Machine-learning estimates, not calculations

[ML-predicted r2SCAN] Al2O3, I on interstitial sites in charge state -1, corundum: migration barrier = 1.63 eV
[ML-r2SCAN] GaN, Ta(i) with charge +4, wurtzite: activation energy for migration = 1.63 eV
[estimated HSE06] bulk 2H-WSe2, Mg in place of one W atom beside a Mg_W substitution: binding energy (Fermi level at the conduction band's bottom) = -1.29 eV
[estimated HSE06] SiGe (F-43m), Ru interstitial [+1], ordered zinc-blende: kinetic barrier to long-range diffusion = 0.97 eV
[ML-r2SCAN] YOF (R-3m), Lu hopping via vacancies, rhombohedral, on Y's site, paired with a vacancy of Y, charge -3: migration barrier = 3.13 eV
[ML-estimated HSE06] monoclinic ZrO2, nearest-neighbor pair of interstitial Na and a Na atom at an interstitial site: neutral complex dissociation energy = 0.48 eV
[ML-r2SCAN] fluorite CaF2, +4 state of the interstitial Zr atom: rate-limiting migration barrier = 3.02 eV
[ML-predicted HSE06] baddeleyite-type HfO2, W occupying one Hf site and one Cr atom in an interstitial position on neighbouring sites (remark: shallow levels aren't counted): position of the +3/+2 level above the VBM = 2.46 eV
[ML-r2SCAN] SiC, interstitial Mg in charge state +2, 3C: hopping barrier for long-range diffusion = 2.53 eV
[estimated HSE06] Si-I, Mn_i defect directly beside one Cl atom in place of a host Si atom: binding energy of the neutral pair = 1.85 eV
[ML-HSE06] w-AlN, nearest-neighbour pair of In substituting for Al and Sc occupying one Al site: charge-neutral pair binding energy = -0.04 eV
[surrogate HSE06] α-quartz SiO2, phosphorus at an oxygen site next to zirconium in place of one silicon atom (remark: shallow levels aren't counted): position of the 0/-1 level above the VBM = 4.03 eV
[ML-estimated HSE06] hexagonal La2O3, 1NN complex of B at a site normally held by La with Lu occupying one La site (remark: shallow levels aren't counted): transition level above valence band (+2/+1) = 0.63 eV
[ML-predicted HSE06] crystalline InGaZnO4, with Ga and Zn ordered in rows, Re-on-In substitution directly beside the Ti-on-In substitution (remark: shallow levels aren't counted): thermodynamic charge transition level (+3/+2) from the valence band = 1.95 eV
[ML-HSE06] Si2N2O (Cmc21), Se replacing a N atom paired with interstitial C: defect-pair binding energy for Se_N(+1) + C_i(+1) → Se_N–C_i(+2) = -0.93 eV
[ML-predicted HSE06] beta-Si3N4, Ag on Si's site next to Fe on Si's site: binding energy of the pair in charge state -2 = 0.2 eV
[surrogate r2SCAN] rhombohedral LiTaO3, interstitial H with charge -1: kinetic barrier to long-range diffusion = 0.74 eV
[ML-HSE06] diamond-cubic Ge, N at a Ge site next to a Li_i interstitial: pair binding energy (N_Ge(-1) + Li_i(+1) → N_Ge–Li_i(0)) = 0.98 eV
[surrogate HSE06] zinc-blende InP, Lu_In substitutional defect as a nearest neighbour of a single Ni interstitial: charge-conserving binding energy for Lu_In(0) + Ni_i(+2) → Lu_In–Ni_i(+2) = 0.12 eV
[ML-r2SCAN] TiSi2, Si-site Zn with an adjacent Si vacancy, C54: hopping barrier for long-range diffusion = 1.03 eV
[estimated HSE06] zinc-blende GaP, substitutional N on the P sublattice paired with substitutional W on the Ga sublattice: binding energy with pair and constituents neutral = 0.46 eV
[surrogate HSE06] beta-Ga2O3 (C2/m), first-neighbour pair formed by the V_Ga defect and Nb on the Ga sublattice: energy lowering upon pairing, Nb_Ga(+2) + v_Ga(-2) → Nb_Ga–v_Ga(0) = 2.26 eV
[ML-predicted HSE06] 2H-WS2 (P63/mmc), P in place of one W atom next to Si substituting for W: binding energy (positive if they attract) (P_W(0) + Si_W(0) → P_W–Si_W(0)) = 0.21 eV
[ML-HSE06] cubic Y2O3 (Ia-3), Cl occupying one O site and the Cl_O substitutional defect on neighbouring sites (remark: shallow levels aren't counted): position of the +1/0 level above the VBM = 4.84 eV